Estimates, from a fitted model

Columns: ML-estimated bandgap [eV]; ML-estimated atomic volume [Å³]; ML-estimated Young modulus [GPa]
Ga₀.₈₃₂In₀.₁₆₈As₀.₁₅Sb₀.₈₅ is 0.58 28.4 77
DyAgTe₂ (P4̄2₁m) is 1.2 29.0 57
YbAlS₃ is 2.2 21.2 76
SrCdGe₂O₆ is 4.1 13.45 117
MgLa₂Te₀.₀₄S₃.₉₆ (I4̄3d) is 2.9 23.4 81
BaC₂S₂O₂ is 3.6 18.52 27.4
MgHg₂CdSe₄ (I4̄2m) is 1.1 27.5 40.8
Sr3Bi1.06N0.9215S0.0485O0.05 is 0.9 28.6 85
RbCeTe0.2Se1.8 is 2.2 33.4 45.2
Zn2.73In0.018Al0.162N2 is 1.8 11.70 166
Cs₂Sn₃(NdO₅)₂ is 3.7 15.02 171
CdAs₄ is 0.71 24.0 58
NiAg5PO6 is 1.8 13.20 63
BaCaPdS₄ is 1.5 23.8 57
Li₂CdTiS₄ is 2.5 21.5 40.8
Ag₂HfF₂(SeO₃)₂ (Cmce) is 3.2 14.03 55